Values estimated by a neural network for real and hypothetical materials (not calculations):

Compound & Symmetry & System & Method & Remark & Result \\
\hline
tetragonal ZnCN2(110) deposited on cubic BaSnO3(100), lattice match 2 & - & - & ML-r2SCAN+rVV10 with HSE06 band edges & - & valence band offset E_v(ZnCN2) − E_v(BaSnO3) 0.61 eV \\
triclinic Na6Mg2Zn3Sn3O14 & P1 & (100) surface, from the bulk band edges & ML-HSE06 hybrid DFT & - & ionization potential 6.20 eV \\
monoclinic Sr2Zn2Al & C2/c & - & ML-r2SCAN meta-GGA & - & formation energy from the elements -0.23 eV/atom \\
hexagonal Ni3GaTeSe & P6_3mc & - & ML-r2SCAN meta-GGA & - & predicted band gap 0.00 eV \\
amorphous Zr oxynitride with 39% N & - & - & ML-r2SCAN+rVV10 & a learned potential made the glass & ΔE_f -2.84 eV/atom \\
Tl2SeCl6 & Fm-3m & - & ML-r2SCAN and r2SCAN+rVV10 & - & low-frequency dielectric constant 20.2 \\
Ba2Sn6O13 & C2/m & neutral O vacancy, O-rich & ML-r2SCAN+U & - & E_form 3.48 eV \\
monoclinic CH8N3O4PS & C2/c & - & ML-r2SCAN meta-GGA & - & m_e* 2.75 mₑ \\
melt-quenched amorphous Si23.87Ta7.42Al0.97O67.74 & - & - & ML-r2SCAN+rVV10 & a learned potential made the glass & material density 3.48 g/cm3 \\
melt-quenched amorphous copper-carbon-nitrogen (24 at.% Cu, 60 at.% C and 16 at.% N, 3.048 g/cc) & - & - & ML-r2SCAN+rVV10 & a learned potential made the glass & E-modulus 415 GPa \\
1L ZrSe3 on a TiN(100) electrode & - & - & ML-r2SCAN+rVV10 & - & unrelaxed work of separation W_sep 1.37 J m-2 \\
Al0.625Ga0.375Sb/In0.75Al0.25P0.3125Sb0.6875 on GaSb(001) & - & - & ML-HSE06 with spin–orbit coupling & this method failed a lab check & valence band offset E_v(Al0.625Ga0.375Sb) − E_v(In0.75Al0.25P0.3125Sb0.6875) -0.05 eV \\